## CuSn2InS4 [I-42m], Cu and Sn on each other's sites, charge: 0
ML-DFT-r2SCAN results
energy to exchange two nearby atoms: 0.68 eV

## orthorhombic Na2CdS2 [Ibam, no. 72], (Cd_Na + Na_Cd) defect complex, charge: 0
ML-DFT-r2SCAN results
energy to exchange two nearby atoms: 0.95 eV

## tetragonal Nb14Si6Te2S9 [P42/mcm, no. 132], (Si_S + S_Si) defect complex, charge: 0
ML-DFT-r2SCAN results
energy to exchange two nearby atoms: 2.23 eV

## monoclinic Ba5As2O2 [C2/m, no. 12], (As_Ba + Ba_As) defect complex, charge: 0
ML-DFT-r2SCAN results
energy to exchange two nearby atoms: 4.88 eV

## trigonal CsSnSb [P3m1, no. 156], (Sn_Sb + Sb_Sn) defect complex, charge: 0
ML-DFT-r2SCAN results
energy to exchange two nearby atoms: 0.40 eV

## rhombohedral Sr3In6SiTe3As7 [R3, no. 146], (Si_Sr + Sr_Si) defect complex, charge: 0
ML-r2SCAN+rVV10 results
energy to exchange two nearby atoms: 2.31 eV

## GaOF [Pmn21], F and Ga on each other's sites, charge: 0
ML-DFT-r2SCAN results
energy to exchange two nearby atoms: 8.24 eV

## tetragonal WCl2 [P42/mnm, no. 136], (Cl_W + W_Cl) defect complex, charge: 0
ML-r2SCAN+U results
energy to exchange two nearby atoms: 5.46 eV

## tetragonal AlAu9In2 [P4/mmm, no. 123], (Al_In + In_Al) defect complex, charge: 0
ML-DFT-r2SCAN results
energy to exchange two nearby atoms: -0.13 eV

## tetragonal Yb5Al3 [I4/mcm, no. 140], (Al_Yb + Yb_Al) defect complex, charge: 0
ML-DFT-r2SCAN results
energy to exchange two nearby atoms: 1.56 eV

## orthorhombic PbSe [Pnma, no. 62], (Pb_Se + Se_Pb) defect complex, charge: 0
ML-r2SCAN+rVV10 results
energy to exchange two nearby atoms: 3.56 eV

## triclinic In2Ga2H4I5N [P1, no. 1], (I_In + In_I) defect complex, charge: 0
ML-DFT-r2SCAN results
energy to exchange two nearby atoms: 3.34 eV

## tetragonal CeNi2Ge8B [P4/mmm, no. 123], (Ce_B + B_Ce) defect complex, charge: 0
ML-DFT-r2SCAN results
energy to exchange two nearby atoms: 4.48 eV

## cubic Ba3InN [Pm-3m, no. 221], (In_Ba + Ba_In) defect complex, charge: 0
ML-r2SCAN+rVV10 results
energy to exchange two nearby atoms: 2.24 eV

## orthorhombic IrZn2 [Cmcm, no. 63], (Zn_Ir + Ir_Zn) defect complex, charge: 0
ML-DFT-r2SCAN results
energy to exchange two nearby atoms: 0.95 eV

## Na2LiAlP2 [Cmce], Na and Al on each other's sites, charge: 0
ML-DFT-r2SCAN results
energy to exchange two nearby atoms: 2.08 eV

## tetragonal Mg5SeO4 [I4/mmm, no. 139], (O_Se + Se_O) defect complex, charge: 0
ML-DFT-r2SCAN results
energy to exchange two nearby atoms: 3.19 eV

## tetragonal CrNi6Zn [P4/mmm, no. 123], (Ni_Zn + Zn_Ni) defect complex, charge: 0
ML-DFT-r2SCAN results
energy to exchange two nearby atoms: -0.03 eV

## C9H16O5 [P21], H and C on each other's sites, charge: 0
ML-DFT-r2SCAN results
energy to exchange two nearby atoms: 0.49 eV

## AgPbTe2 [I-42d], Pb and Ag on each other's sites, charge: 0
ML-r2SCAN+rVV10 results
energy to exchange two nearby atoms: 0.48 eV

## Sr3ScFeO6 [R-3c], Fe and Sc on each other's sites, charge: 0
ML-r2SCAN+U results
energy to exchange two nearby atoms: 1.13 eV

## Sr4Ga2Cu6O13 [Fmmm], Sr and Ga on each other's sites, charge: 0
ML-DFT-r2SCAN results
energy to exchange two nearby atoms: 2.87 eV

## tetragonal Cs2AgBr [P4/mmm, no. 123], (Ag_Cs + Cs_Ag) defect complex, charge: 0
ML-r2SCAN+rVV10 results
energy to exchange two nearby atoms: 1.83 eV

## rhombohedral Ra2CaC6O6N6 [R-3, no. 148], (Ca_N + N_Ca) defect complex, charge: 0
ML-DFT-r2SCAN results
energy to exchange two nearby atoms: 5.76 eV